NbPd3 on In2AsP(001)
functional: ML-r2SCAN
interfacial energy: 0.4 J/m2

VN/GaAs (100) contact
functional: ML-r2SCAN
interfacial energy: 0.9 J/m2

Sc2Pt/Cd2SeTe (001) contact
functional: ML-r2SCAN
interfacial energy: -0.7 J/m2

NiSi/AlGaN2 (10-10) contact
functional: ML-r2SCAN
interfacial energy: 1.6 J/m2

YB2 on Si(001), with segregated Au
functional: ML-r2SCAN
interfacial energy: 0.7 J/m2

CaMg2/InGaAs2 (001) contact
functional: ML-r2SCAN
interfacial energy: -1.3 J/m2

Fe3Si/Ge (110) contact
functional: ML-r2SCAN
interfacial energy: 2.0 J/m2

GdB6/InP (110) contact
functional: ML-r2SCAN
interfacial energy: 0.8 J/m2

PtGa2 on Cd2SeTe(001)
functional: ML-r2SCAN
interfacial energy: 0.7 J/m2

PdPb2/β-Ga2O3 (-201) contact
functional: ML-r2SCAN
interfacial energy: 1.1 J/m2

ZrMo2 on diamond(110)
functional: ML-r2SCAN
interfacial energy: 3.4 J/m2

YB2 on AlN(000-1)
functional: ML-r2SCAN
interfacial energy: 1.7 J/m2